Output of a DFT surrogate for possibly hypothetical materials (not first-principles results)

Calculations on C₂₀H₁₈B₂N₂O₁₂ [P1̄] with ML-r2SCAN+rVV10 yield an electron effective mass m* of 6.2 m_0.